Estimated by a model fitted to DFT

{"compound": "zinc-blende GaAs", "system": "Si on Ga's site next to interstitial Cr", "method": "estimated HSE06", "binding energy (positive if they attract) (between neutral defects) [eV]": 0.2}
{"compound": "silicon", "system": "Se-on-Si substitution paired with Sc occupying one Si site at nearest-neighbour distance", "method": "estimated HSE06", "binding energy (positive if they attract) (Sc_Si(-1) + Se_Si(+2) → Sc_Si–Se_Si(+1)) [eV]": 1.78}
{"compound": "β-Ga2O3", "space_group": "C2/m", "system": "I at a site normally held by O and the O vacancy on neighbouring sites", "method": "ML-HSE06", "binding energy when E_F lies at the conduction band's bottom [eV]": 0.57}
{"compound": "wurtzite GaN", "space_group": "P63mc", "system": "single Ta atom replacing Ga in the first coordination shell of substitutional Na on the Ga site", "method": "surrogate HSE06", "binding energy, neutral complex from neutral partners [eV]": 5.91}
{"compound": "4H-SiC", "system": "Cr_i interstitial beside titanium in place of one silicon atom", "method": "ML-HSE06", "complex binding energy, Ti_Si(0) + Cr_i(-1) → Ti_Si–Cr_i(-1) [eV]": 1.1}
{"compound": "wurtzite AlN", "system": "tin substituting for aluminum beside boron replacing an aluminum atom", "method": "ML-estimated HSE06", "charge-neutral pair binding energy [eV]": 0.48}
{"compound": "zinc-blende SiGe", "system": "vacancy of Si next to interstitial Ni, an ordered alloy", "method": "ML-predicted HSE06", "energy lowering upon pairing, v_Si(-2) + Ni_i(0) → v_Si–Ni_i(-2) [eV]": 1.33}
{"compound": "polar orthorhombic HfO2", "system": "Sn_Hf-Ta_Hf pair", "method": "surrogate HSE06", "E_B (neutral) [eV]": 0.1}
{"compound": "monoclinic ZrO2", "system": "F on O's site next to Zn on Zr's site", "method": "estimated HSE06", "binding energy in the neutral charge state [eV]": 4.55}
{"compound": "corundum (Al2O3)", "system": "F on O's site next to interstitial Ni", "method": "estimated HSE06", "equilibrium binding energy at the conduction band's bottom [eV]": 1.53}
{"compound": "cubic diamond (C)", "system": "nearest-neighbor pair of a Cl_i interstitial and Zn on the C site", "method": "ML-predicted HSE06", "binding energy (positive if they attract) (Fermi level at mid-gap) [eV]": 3.93}
{"compound": "bixbyite Sc2O3", "system": "1NN complex of substitutional Mg on the Sc site with Re substituting for Sc", "method": "ML-predicted HSE06", "complex binding energy for total charge -1 [eV]": 0.13}
{"compound": "HfZrO4", "space_group": "Pc", "system": "Ge_Hf substitution next to a N interstitial, an ordered alloy", "method": "ML-estimated HSE06", "binding energy (positive if they attract) (Ge_Hf(0) + N_i(+3) → Ge_Hf–N_i(+3)) [eV]": 1.47}